Estimates from a network trained on simulations for materials that may not exist (not first-principles results)

| crystal | space group | system | theory | remark | result |
|---|---|---|---|---|---|
| bismuth(0001)/single-layer tin monosulfide junction | - | - | ML-r2SCAN+rVV10 | - | unrelaxed separation energy per unit area 0.38 J/m2 |
| In0.1875Al0.125Ga0.6875As/In0.375Al0.3125Ga0.3125P interface grown on InP(001) | - | - | ML-HSE06+SOC | this method failed a lab check | conduction band lineup (In0.375Al0.3125Ga0.3125P measured from In0.1875Al0.125Ga0.6875As) 0.39 eV |
| Cs4Re6S13 | C2/c | - | ML-r2SCAN+rVV10 | - | me* 3.2 m₀ |
| As3S6Sc | P21/m, No. 11 | - | ML-r2SCAN+rVV10 | - | shear elastic modulus 17.4 GPa |
| aluminum antimonide/In0.3125Al0.6875As0.125Sb0.875 interface grown on AlSb(110) | - | - | ML-HSE06+SOC | this method failed a lab check | valence band lineup (AlSb measured from In0.3125Al0.6875As0.125Sb0.875) -0.14 eV |
| Ba4BiS2 | Cmcm, No. 63 | (110) slab | ML-RPBE | - | ΔE_ads(CO) at the RPBE level -0.75 eV |
| CoCuMnO4 | P4122, No. 91 | - | ML-G0W0 with spin-orbit coupling | - | estimated band gap Eg 0.60 eV |
| ferroelectric orthorhombic HfO2 | - | Al_Hf | an ML model of the study of a defect (r2SCAN, against HSE06's band edges, with one trapped carrier's self-interaction removed) | further charges may be stable | formation energy of the defect with the Fermi level at mid-gap, under growth conditions that favour it 0.86 eV |